crystal & functional & interface energy per unit area [J m-2] \\
\hline
ZrAg/AlGaN₂ (10-10) & ML-DFT-r2SCAN & -0.33 \\
YIr2 on InAlAs2(001) & ML-DFT-r2SCAN & 0.42 \\
Au₃Cu/H-terminated diamond (001) & ML-DFT-r2SCAN & 0.97 \\
platinum dialuminide/gallium antimonide (110) & ML-DFT-r2SCAN & 0.77 \\
purple plague/4H-SiC (000-1) & ML-DFT-r2SCAN & 1.95 \\
diplatinum silicide/indium arsenide (110) & ML-DFT-r2SCAN & 0.84 \\
dinickel boride/zinc oxide (000-1) & ML-DFT-r2SCAN & 1.60 \\
Ti₂Cu₃/In₂AsP (001) & ML-DFT-r2SCAN & -0.52 \\
titanium aluminide/β-Ga₂O₃ (010) & ML-DFT-r2SCAN & -2.10 \\
PdZn/germanium (111) & ML-DFT-r2SCAN & 0.71 \\
Pd3B on InGaAs2(001) & ML-DFT-r2SCAN & 0.46 \\
pentamolybdenum trisilicide/AlGaAs₂ (110) & ML-DFT-r2SCAN & 1.64 \\